In place of calculations or measurements, all entries below give a machine-learned model's estimate of what the named method would yield. Some random noise has been added.

If surrogate r²SCAN is used for the K(110)/C-terminated W2C(110) stack with hydrogen at 2.83 monolayer coverage between the layers (remark: not checked against measurements), the resulting impurity-modified work of separation is 1.5 J/m2.
With surrogate r²SCAN, the impurity-modified work of separation for Au(111) on O-terminated PtCoO2(0001) with 0.14 ML of oxygen where the two meet (remark: not checked against measurements) is 0.3 J/m2.
For TiB(210) covered first with an amount of fluorine equivalent to 3/4 ML and then with Mg(0001) (remark: this method has passed no lab check, and failed one on pairs that react), the surrogate r²SCAN+rVV10 relaxed film-substrate work of separation is 1.7 J/m2.
At the surrogate r²SCAN+rVV10 level, the work of separation after relaxation for Ca(001) on β-gallia-type Ga2O3(100) with 1.0e15 nitrogen atoms per square centimetre where the two meet (remark: this method failed a lab check: a work of adhesion's change between two substrates) is 1.1 J/m2.
For a system consisting of an interface holding 0.89 ML of zirconium between Nb(110) and Ta-terminated Ta2B(001) (remark: not checked against measurements), the surrogate r²SCAN interfacial work of separation (both surfaces relaxed, impurity retained by the one that binds it more strongly) is 3.2 J/m2.
[surrogate r²SCAN] The relaxed separation energy per unit area for an interface holding fluorine impurities at 6.3e14 cm⁻² between Al(001) and MgO(001) (remark: not checked against measurements) is 0.5 J/m2.
The work of separation (relaxed, with the impurity staying on whichever surface gives the lower energy) that surrogate r²SCAN assigns to an interface holding an amount of zirconium equivalent to 0.40 ML between Ir(001) and Y2O3(110) (remark: not checked against measurements) is about 2.5 J/m2.
Turning to a layer of Co(0001) on a substrate of La2SiO5(100) with fluorine impurities at 5.7e14 cm⁻² sandwiched between them (remark: this method failed a lab check: a work of adhesion's change between two substrates), the surrogate r²SCAN+rVV10 relaxed work of separation (impurity left on the energetically preferred surface) amounts to 0.89 J/m2.
Estimated separation energy per unit area (after relaxation, impurity kept on the side that minimizes the energy) for the Ca(111)/C-terminated WC(0001) stack with 1.29 ML of sulfur between the layers (remark: this method has passed no lab check, and failed one on pairs that react) (surrogate r²SCAN+rVV10): 0.6 J/m2.
The surrogate r²SCAN prediction for the film-substrate work of separation (including relaxation, with the impurity remaining on the surface where it is more stable) of the Re(0001)/MoO2(010) stack with 8.7 atoms/nm² of fluorine between the layers (remark: not checked against measurements) is 1.5 J/m2.
Note on Mo(110) on TaN-terminated Ta2N(10-11) with nitrogen at 5.6 atoms per nm² between them (remark: this method has passed no lab check, and failed one on pairs that react): separation energy per unit area (after relaxation, impurity kept on the side that minimizes the energy) with surrogate r²SCAN+rVV10 is 3.3 J/m2.
With exchange and correlation described by surrogate r²SCAN, the relaxed adhesion energy (work per area to split the interface, minimized over which surface keeps the impurity) for Pd(111) on polar orthorhombic hafnia-type HfO2(110) with hydrogen at 2.7 atoms per nm² between them (remark: not checked against measurements) is 1.3 J/m2.
For the Pb(001)/Mo2C(101) interface with a sheet density of 3.9e14 manganese atoms per cm² (remark: not checked against measurements), surrogate r²SCAN gives the relaxed separation energy per unit area as 1.59 J/m2.
